TaN(110)–monolayer ZrS2 interface | ML-r2SCAN+rVV10 | ideal work of separation (unrelaxed): 2.23 J/m2